Machine-learning estimates, not calculations

Crystal  Functional  Remark  Work of separation W_sep [J/m2]
delafossite PtCoO₂(0001) deposited on β-Co(100)  ML-estimated r2SCAN+rVV10  -  5.92
orthorhombic Nb₂C(100) deposited on tetragonal Ba₂HfS₄(001)  ML-estimated r2SCAN+rVV10  this method failed a lab check: work of separation  1.95
body-centered cubic Li(110) deposited on hexagonal Dy(101̄0)  ML-estimated r2SCAN+rVV10  -  1.33
TiSi₂(010) (Cmcm) deposited on CrSi2-type TaGe₂(0001)  ML-estimated r2SCAN+rVV10  -  3.48
body-centered cubic Ta(100) deposited on rhombohedral TlSbTe₂(112̄0)  ML-estimated r2SCAN+rVV10  this method failed a lab check: work of separation  2.74
body-centered cubic Mo(110) deposited on tetragonal PbTiO₃(100)  ML-estimated r2SCAN+rVV10  this method failed a lab check: work of separation  2.27
CuPd(110) bonded to YAlO₃(001) (orthorhombic perovskite type)  ML-estimated r2SCAN+rVV10  this method failed a lab check: a work of adhesion's change between two substrates  1.47
cubic Co₂MnSi(211) deposited on fcc Cu(100)  ML-estimated r2SCAN+rVV10  -  3.43
Pnnm CaBr2(100) on Fm-3m SrS(100)  ML-estimated r2SCAN+rVV10  -  0.48
cubic ScPt₃(100) deposited on inverse perovskite Ti₃InN(100)  ML-estimated r2SCAN+rVV10  -  4.3
Pm-3m ScRh3(111) on P42/mnm MgF2(101)  ML-estimated r2SCAN+rVV10  this method failed a lab check: work of separation  0.98
R-3c Ni3C(10-14) on Pm-3m TiTc(100)  ML-estimated r2SCAN+rVV10  -  4.57
Ba(110) bonded to CoSi(110) (FeSi type)  ML-estimated r2SCAN+rVV10  this method has passed no lab check, and failed one on pairs that react  2.17
tetragonal Zr₅Te₄(100) deposited on cubic CeO₂(110)  ML-estimated r2SCAN+rVV10  this method failed a lab check: work of separation  1.13
CoAl(110) bonded to Bi₂O₃(1̄01) (bismite type)  ML-estimated r2SCAN+rVV10  this method failed a lab check: a work of adhesion's change between two substrates  1.46
face-centered cubic Al(111) deposited on trigonal ZrS₂(0001)  ML-estimated r2SCAN+rVV10  this method failed a lab check: work of separation  0.61
Pnma Sb2S3(101) on Pnma LaFeO3(100)  ML-estimated r2SCAN+rVV10  -  0.64
I4/mcm TiSb2(101) on Fm-3m Rh(100)  ML-estimated r2SCAN+rVV10  -  3.93
inverse perovskite Ti₃InN(110) deposited on cubic Ir(110)  ML-estimated r2SCAN+rVV10  -  6.15
Pnma CaSnO3(001) on Fm-3m PbTe(110)  ML-estimated r2SCAN+rVV10  -  0.6
orthorhombic NbB(001) deposited on L12 TmIn₃(111)  ML-estimated r2SCAN+rVV10  -  2.74
Pm-3m YAg(110) on Pm-3m SrTiO3(100)  ML-estimated r2SCAN+rVV10  this method failed a lab check: work of separation  2.64
rhombohedral B₆As(011̄2) deposited on monoclinic MnPS₃(001)  ML-estimated r2SCAN+rVV10  -  1.07
face-centered cubic Pt(100) deposited on rhombohedral RbDyO₂(101̄1)  ML-estimated r2SCAN+rVV10  this method failed a lab check: work of separation  0.76